Q: What does ML-r2SCAN with HSE06 band edges give for a substitutional Li impurity at the Zn site (Li_Zn) in ordered ZnGe0.5Si0.5P2 [I-4, No. 82] (remark: further charges may be stable)?
A: The trap depth Ec − Et (0/-) is 1.88 eV.

Task: estimate the ML-r2SCAN with HSE06 band edges result for a substitutional O impurity at the P site (O_P) in boron phosphide (BP) [F-43m, No. 216] (remark: further charges may be stable).
Answer: trap depth Ec − Et (0/-) 0.08 eV

Q: What does ML-hybrid DFT (HSE06) give for a substitutional K impurity at the Ba site (K_Ba) in Ba4Nb2O9 [P63/m, No. 176] (remark: further charges may be stable)?
A: The trap depth Ec − Et (0/-) is 4.08 eV.

Task: estimate the ML-hybrid DFT (HSE06) result for a substitutional Co impurity at the Si site (Co_Si) in ordered ZnSn0.5Si0.5P2 [I-4, No. 82] (remark: further charges may be stable).
Answer: trap depth Ec − Et (0/-) 1.36 eV